Surrogate-model predictions

Crystal	Symmetry	System	Method	Result
ordered Hf₀.₅Zr₀.₅O₂	Pc	W–vacancy complex (WHf–VO), ordered arrangement of the alloy atoms	ML-predicted HSE06 hybrid DFT	complex binding energy ((W_{Hf}-v_{O})²⁻ formed from W_{Hf}²⁻ + v_{O}⁰, positive means attraction) 1.44 eV
c-BN	-	Li–S complex (LiB–SN)	estimated HSE06 hybrid DFT	complex binding energy ((Li_{B}-S_{N})⁺ formed from Li_{B}⁰ + S_{N}⁺, positive means attraction) 1.37 eV
zinc-blende AlAs	-	F–W complex (FAs–WAl)	ML-HSE06 hybrid DFT	complex binding energy (neutral defects, positive means attraction) 1.54 eV
InGaZnO₄	P2/m	Sc–Zr complex (ScZn–ZrGa), ordered arrangement of the alloy atoms	ML-HSE06 hybrid DFT	complex binding energy (neutral defects, positive means attraction) -0.16 eV